Estimates for ideal, clean interfaces

[ML-r2SCAN+rVV10] zircon-type NbBO4 (100) deposited on tetragonal ZnCN2 (110): work of separation W_sep = 0.7 J/m^2
[ML-r2SCAN+rVV10] cubic TlBr (110) deposited on δ-UO3 (100): work of separation W_sep = 0.5 J/m^2
[ML-r2SCAN+rVV10] Pm-3m CoAl(110) on P63/mmc Cr2AlC(0001): work of separation W_sep = 5 J/m^2
[ML-r2SCAN+rVV10] ZrSi2-type HfGe2 (021) deposited on hexagonal AlN (10-10) (remark: this method failed a lab check: work of separation): work of separation W_sep = 1.3 J/m^2
[ML-r2SCAN+rVV10] P42/mnm MoO2(001) on Fm-3m Ni(100): work of separation W_sep = 2.6 J/m^2
[ML-r2SCAN+rVV10] fcc Ag (100) deposited on bcc Na (100): work of separation W_sep = 1.1 J/m^2
[ML-r2SCAN+rVV10] triclinic Bi4O7 (010) deposited on rhombohedral MgAl2Se4 (0001): work of separation W_sep = 0.2 J/m^2
[ML-r2SCAN+rVV10] pyrite-type PdSb2 (100) deposited on cubic CoSi (100): work of separation W_sep = 1.9 J/m^2
[ML-r2SCAN+rVV10] cubic CoAl (110) deposited on monoclinic HfTe3 (001): work of separation W_sep = 1.8 J/m^2
[ML-r2SCAN+rVV10] C49 ZrSi2 (010) deposited on orthorhombic FeAl3Si2 (001): work of separation W_sep = 3 J/m^2
[ML-r2SCAN+rVV10] berlinite-type AlPO4 (10−12)–TiN (001) interface (remark: this method failed a lab check: a work of adhesion's change between two substrates): work of separation W_sep = 0.7 J/m^2
[ML-r2SCAN+rVV10] Ti-terminated Mn5Si3-type Ti5Si3 (10−11)–Ir (001) interface (remark: this method has passed no lab check, and failed one on pairs that react): work of separation W_sep = 6 J/m^2
[ML-r2SCAN+rVV10] monoclinic Ga4GeO8 (20-1) deposited on cubic BaZrO3 (100): work of separation W_sep = 0.7 J/m^2
[ML-r2SCAN+rVV10] orthorhombic IrSi (101) deposited on tetragonal MnAl (001): work of separation W_sep = 3.7 J/m^2
[ML-r2SCAN+rVV10] fcc Co (100) deposited on cubic PbSe (100) (remark: this method failed a lab check: work of separation): work of separation W_sep = 1.7 J/m^2
[ML-r2SCAN+rVV10] Pnma IrGe(001) on Pm-3m BaSnO3(100) (remark: this method failed a lab check: work of separation): work of separation W_sep = 1.5 J/m^2
[ML-r2SCAN+rVV10] hexagonal Ru (10-10) deposited on orthorhombic Sr2PdO3 (001) (remark: this method failed a lab check: work of separation): work of separation W_sep = 1.3 J/m^2
[ML-r2SCAN+rVV10] Ccce AuSn4(001) on Im-3m K(110): work of separation W_sep = 1.1 J/m^2
[ML-r2SCAN+rVV10] tugarinovite-type MoO2 (100)–W (110) interface (remark: this method has passed no lab check, and failed one on pairs that react): work of separation W_sep = 2.8 J/m^2
[ML-r2SCAN+rVV10] Pm-3m HoMg(100) on Im-3m V(100): work of separation W_sep = 2.8 J/m^2
[ML-r2SCAN+rVV10] orthorhombic Sb2Se3 (100) deposited on orthorhombic Sr2Nb2O7 (010): work of separation W_sep = 0.3 J/m^2
[ML-r2SCAN+rVV10] cubic KZnF3 (110) deposited on perovskite NdRhO3 (001): work of separation W_sep = 1.9 J/m^2
[ML-r2SCAN+rVV10] orthorhombic CaSO4 (001) deposited on trigonal MgI2 (0001): work of separation W_sep = 0.2 J/m^2
[ML-r2SCAN+rVV10] hcp Lu (10-10) deposited on cubic PbSe (111) (remark: this method failed a lab check: work of separation): work of separation W_sep = 2.5 J/m^2